ML-r2SCAN+rVV10 gives monoclinic CaTi2Si3S [P2/m, No. 10] a G of 75 GPa.

ML-r2SCAN+U gives triclinic Rb6Pa2Mn5SO20 [P1, No. 1] an incompressibility of 50.7 GPa.

ML-r²SCAN predicts that AuW on top of a-SiO2 (remark: a learned potential made the glass; this method failed a lab check) has a Φ_m,eff of 4.42 eV.

ML-r2SCAN with HSE06 band edges gives the TiS/AlN(000-1) metal-semiconductor junction (remark: this method failed a lab check) an n-type Schottky barrier height of 1.80 eV.

ML-r2SCANh gives rhombohedral ordered Zn0.8Hg0.2S [R3m, No. 160] an estimated bandgap energy of 2.04 eV.

ML-HSE gives non-crystalline As44Te44Se12 (remark: a learned potential made the glass) an estimated E_g excluding tail states of 1.47 eV.

ML-rev-vdW-DF2 gives Bi3AsTe3S3 [Cm] a formation enthalpy of -0.22 eV per atom.

ML-r²SCAN predicts that crystalline MoTiC2 on top of a-ZrO2 (remark: a learned potential made the glass; this method failed a lab check) has a Φ_m,eff of 4.19 eV.

ML-r2SCAN+U, with HSE06's ε∞ gives orthorhombic ScO(OH) [Pmn21, No. 31] a static ε_r of 13.7.

ML-r2SCAN+rVV10 gives monolayer GaTe on a Ta(111) electrode an unrelaxed separation energy per unit area of 4.33 J/m2.

ML-r2SCAN+U predicts that Cu5O4 [P-1] has a formation enthalpy of -0.69 eV per atom.

ML-r2SCAN+rVV10 with HSE06 band edges predicts that CaTe(100) [Fm-3m]/B(10-11) [R-3m] has a valence band offset (CaTe relative to B) of -0.93 eV.

ML-r²SCAN predicts that MnRu on amorphous Al2O3 (remark: a learned potential made the glass) has an unrelaxed interfacial separation energy per unit area of 1.65 J/m2.

ML-r2SCAN on a learned potential's paths gives C migration by the vacancy mechanism in AcLaMn2Co2C4 [Immm] (path: the easiest) a diffusion energy barrier of 2.37 eV.

ML-r2SCAN, quasi-harmonic to first order gives TiIr2 [I4/mmm] a direction-averaged linear expansion coefficient α_L(300 K) computed with the r2SCAN functional of 7.3 ×10⁻⁶ K⁻¹.

ML-r²SCAN predicts that an orthorhombic SrFe4SnGe3(100) slab [F222, No. 22] has a WF of 3.96 eV.

ML-RPBE gives a tetragonal LaMg2Ge2(221) slab [P4/mmm, No. 123] a *CO adsorption energy ΔE from RPBE of -0.60 eV.

an ML model of a learned potential predicts that amorphous Si43Ta32La25 oxynitride with 40% N has a mass per unit volume of 5.72 g/cm3.

ML-r²SCAN predicts that a neutral vacant C site in cubic Hf3MnC4 [Pm-3m, No. 221] (C-rich) has an energy of formation of 0.39 eV.

ML-r2SCAN+rVV10 predicts that orthorhombic ordered BaTe0.25Se0.75 [Pmmm, No. 47] has an effective mass of electrons of 0.41 m₀.

ML-r²SCAN predicts that a monoclinic Rb2SbAlSn4(001) slab [P21, No. 4] has a surface energy γ of 0.32 J/m2.

ML-HSE06 with spin-orbit coupling where it matters, averaged at 300 K, over all directions predicts that MgGa2S4 [I-4] has an average hole effective mass (HSE06) of 1.59 m₀.

ML-r2SCAN+rVV10 with HSE06 band edges gives Cu3Au(111) on BaF2(111) (fluorite structure) an n-type Schottky barrier height of 3.69 eV.

ML-r²SCAN gives largely disordered Hf3Rh on top of a-ZrO2 (remark: a learned potential made the glass) an unrelaxed interfacial separation energy per unit area of 4.62 J/m2.

ML-HSE gives EuBeH4 [Pnma] an estimated bandgap energy of 1.90 eV.

ML-r2SCAN+rVV10 predicts that amorphous In56Lu27W17 oxide (remark: a learned potential made the glass) has a Young's modulus (Y) of 95 GPa.

ML-r²SCAN predicts that an orthorhombic HfSc2C2(010) slab [Immm, No. 71] has a surface energy γ of 1.57 J/m2.

ML-BEEF-vdW, on RPBE's structures gives a trigonal Mn6TaV7S26(0001) slab [P-3, No. 147] an E_ads(H) from BEEF-vdW of -0.26 eV.

ML-PBEsol + SOC predicts that CrB-type ThRh has an electron-phonon resistivity at 300 K of 14.7 micro-ohm cm.

ML-r²SCAN predicts that orthorhombic SrPd4Pt [Cmmm, No. 65] has a plasma frequency ω_p of 4.45 eV.

ML-r²SCAN predicts that the Hf4CuSi4/Si(001) metal-semiconductor junction, with interfacial La has an interface energy of 0.84 J/m2.

ML-r2SCAN+U predicts that orthorhombic Co3O2F2 [Pmma, No. 51] has an effective mass of a hole (m*_h) of 6.5 m₀.